compound & symmetry & system & functional & remark & result \\
\hline
MgTi3Y & Pm-3m & - & ML-r²SCAN & - & resistivity at 300 K 100 μΩ cm \\
GaN with an a-Ge$_{0.9}$La$_{0.1}$O$_{1.95}$ overlayer & - & - & ML-r2SCAN with hybrid band edges & a learned potential made the glass; this method failed a lab check & electron barrier 1.04 eV \\
copper tin germanide (CuSn$_{3}$Ge$_{2}$) & P6$_{3}$/mmc & - & ML-r²SCAN & - & formation energy 0.14 eV/atom \\
CsO$_{8}$P$_{2}$Sb & P$\bar{3}$ & C substitutional on O & ML-HSE & further charges may be stable & transition level above valence band (0/-1) 3.60 eV \\
Ru(B) alloy at 650 K & - & - & ML-r²SCAN & - & free energy of segregation to grain boundaries -1.65 eV \\
non-crystalline SiAlON (32.7 at.% Si, 4.9 at.% Al, 41.8 at.% O and 20.6 at.% N) & - & - & ML-r2SCAN+rVV10 & a learned potential made the glass & Young's modulus 131 GPa \\
non-crystalline SnTiON (25.9 at.% Sn, 11.6 at.% Ti, 37.5 at.% O and 25 at.% N) & - & - & ML-r2SCAN+rVV10 & a learned potential made the glass & Young's modulus 120 GPa \\
Si4CN4 & P-4 & - & ML-r²SCAN & - & static dielectric constant 8.2 \\
BaCoIO$_{6}$ & P312 & - & ML-r²SCAN & - & electron effective mass 2.58 m_e \\
CdSe/Cd$_{x}$Mg$_{1-x}$Se (x = 0.625) heterojunction on a (001) CdSe$_{0.875}$Te$_{0.125}$ substrate & - & - & ML-HSE06 + spin-orbit coupling & this method failed a lab check & electron barrier from the first layer into the second 0.43 eV \\
thallium lead zirconium sulfide (Tl$_{2}$PbZrS$_{4}$) & C2/c & I substitutional on S & ML-r2SCAN with HSE06 band edges & further charges may be stable & transition level above valence band (+1/0) 1.38 eV \\
LiF(100)/BaO$_{2}$(001) heterojunction & - & - & ML-r2SCAN+rVV10 with HSE06 band edges & - & valence offset (film less substrate) -4.01 eV \\